The numbers that follow are not calculations or measurements: all are machine-learned estimates of what the specified method would give. Some random noise has been added.

For the segregation energy per dopant atom for Sb at a site normally held by Ge at the interface that Ge(110) forms with Zr5Ge3 (remark: an idealized interface), the ML-estimated r2SCAN value is about -1.43 eV.
Applied to the N vacancy next to interstitial B in BN (P63/mmc), ML-estimated HSE06 gives the binding energy (drop in energy from two distant neutral defects to one neutral pair) as 6.9 eV.
For a defect pair in Al2O3 (R-3c) with a single O vacancy next to Ta substituting for Al, ML-estimated HSE06 gives the pair dissociation energy (energy needed to split the neutral pair into isolated neutral defects) as 1.2 eV.
Here the relaxed separation work for an interface holding N impurities at 4.9e14 cm⁻² between Sc(0001) and B-ended aluminium diboride-type ZrB2(0001) (remark: this method has passed no lab check, and failed one on pairs that react) is given by ML-estimated r2SCAN+rVV10 as 5.49 J/m2.
ML-estimated r2SCAN puts the segregation energy per dopant atom for Na at an interstitial site in the interfacial region of Cu/Si(001) (remark: an idealized interface) at -1.23 eV.
With the ML-estimated r2SCAN functional, the interfacial segregation energy for interstitial Ag at the junction of NbSi2 and SiGe(110) (remark: an idealized interface) works out to about -2.4 eV.
Within ML-estimated r2SCAN, the interfacial segregation energy (energy at the preferred interface site, taking the semiconductor interior as zero) for an extra C atom between lattice sites in the interfacial region of V3Sn/Si(111) (remark: an idealized interface) comes to -2.19 eV.
